ML-r2SCAN meta-GGA predicts that Rh₂SnTe (P2₁) has a λ_dip (reflectance) of 553 nm.

ML-r2SCAN meta-GGA gives Ca₅In₄Ga₆Ni₅Ag₅ (I4/mmm) a λ_dip (reflectance) of 480 nm.

ML-r2SCAN meta-GGA predicts that AgYPdCu (F4̄3m) has a λ_dip (reflectance) of 466 nm.

ML-r2SCAN meta-GGA predicts that Fe₄RhPt₃ (P4/mmm) has a λ_dip (reflectance) of 610 nm.

ML-r2SCAN meta-GGA predicts that PdSi₂P₃ (Imm2) has a λ_dip (reflectance) of 643 nm.

ML-r2SCAN meta-GGA gives Fe₈C₅ (R3̄m) a λ_dip (reflectance) of 456 nm.

ML-r2SCAN meta-GGA gives Sc₂Cu₅GeB₂ (P4/mbm) a λ_dip (reflectance) of 532 nm.

ML-r2SCAN meta-GGA predicts that Y₂Pt₃AgSi₄ (C2/m) has a λ_dip (reflectance) of 454 nm.

ML-r2SCAN meta-GGA predicts that La6NiFeIn2 (R-3) has a λ_dip (reflectance) of 483 nm.

ML-r2SCAN meta-GGA gives BaRh4O8 (R-3m) a λ_dip (reflectance) of 673 nm.

ML-r2SCAN meta-GGA gives SrAu₂AlGa (R3m) a λ_dip (reflectance) of 531 nm.

ML-r2SCAN meta-GGA predicts that RhNiP (Pnma) has a λ_dip (reflectance) of 507 nm.

ML-r2SCAN meta-GGA gives Zn₅Ni₉P₇ (P6̄) a λ_dip (reflectance) of 487 nm.

ML-r2SCAN meta-GGA gives ZrWB₄ (Cmmm) a λ_dip (reflectance) of 462 nm.

ML-r2SCAN meta-GGA predicts that Ca₅Mg₁₀Al₁₂In₈ (P4/mbm) has a λ_dip (reflectance) of 575 nm.

ML-r2SCAN meta-GGA gives TiRuAlZn (F4̄3m) a λ_dip (reflectance) of 426 nm.